Output of a DFT surrogate for materials that may not exist.

With ML-r2SCAN+rVV10, we obtain for Pt2SeS3 in C2/m a bandgap pressure coefficient αP of -166 meV/GPa.
With ML-r2SCAN+rVV10, we obtain for Al4SnSe4 in Pa-3 a bandgap pressure coefficient αP of 28 meV/GPa.
Calculations on C2PB3Cl4 in Cmcm with ML-r2SCAN+rVV10 yield a bandgap pressure coefficient αP of -84 meV/GPa.
Calculations on CdMn4O6 in P21 with ML-r2SCAN+U yield a bandgap pressure coefficient αP of 0 meV/GPa.
With ML-DFT (r2SCAN), we obtain for ScTa3O9 in C2/c a bandgap pressure coefficient αP of 28 meV/GPa.
With ML-DFT (r2SCAN), we obtain for Sc6SO12 in R-3 a bandgap pressure coefficient αP of 16 meV/GPa.
Calculations on Ca2AlF8 in C2/m with ML-DFT (r2SCAN) yield a bandgap pressure coefficient αP of -5 meV/GPa.
With ML-DFT (r2SCAN), we obtain for Zn2Ta2O7 in C2/c a bandgap pressure coefficient αP of -5 meV/GPa.
Calculations on yttrium ruthenate pyrochlore with ML-DFT (r2SCAN) yield a bandgap pressure coefficient αP of -5 meV/GPa.
With ML-r2SCAN+U, we obtain for V2TcMoF10 in I-4m2 a bandgap pressure coefficient αP of -8 meV/GPa.
Calculations on C5H4SBr3 in P21/m with ML-r2SCAN+rVV10 yield a bandgap pressure coefficient αP of -62 meV/GPa.